Values estimated by a neural network for real and hypothetical materials (not calculations):

- LaPt₂ (111) [Fd3̄m]/BaSiO₃ (001) [P2₁2₁2₁]: ML-r2SCAN+rVV10 with HSE06 band edges (remark: this method failed a lab check) electron injection barrier 1.33 eV
- (0001)-oriented Pa₂As surface (space group R3̄m, No. 166): ML-r2SCAN+rVV10 work function Φ 3.75 eV
- Pr₃WO₆(BO₃) (space group P6₃, No. 173): ML-DFT-r2SCAN B_0 126 GPa
- NaTaMo₃O₁₂ (space group R3̄c, No. 167): ML-DFT-HSE06 formation energy -2.17 eV/atom
- interface between ScCu and BAs (110): ML-DFT-r2SCAN interfacial energy per unit area (γ_int) -0.87 J/m2
- CdₓMg₁₋ₓS (x = 0.125)/InₓGa₁₋ₓAs (x = 0.0625) interface on AlAs₀.₂₅P₀.₇₅(001): ML-HSE06 + SOC (remark: this method failed a lab check) ΔE_c (second layer relative to the first layer) -0.26 eV
- Dy₂SiGeO₇ (space group R32, No. 155): ML-DFT-r2SCAN ion-clamped dielectric constant 3.58
- Ag₂GeCl₆ (space group P321, No. 150): ML-r2SCAN+rVV10, averaged at 300 K average hole effective mass 3.5 m_e